Learned estimates of DFT results.

Si2N2O(010) covered by CrN(100) by ML-r2SCAN+rVV10 with HSE06 band edges → VBM of CrN relative to Si2N2O 1.29 eV
Si(110) covered by CaTe(100), fit 2 by ML-r2SCAN+rVV10 with HSE06 band edges → VBM of CaTe relative to Si -0.78 eV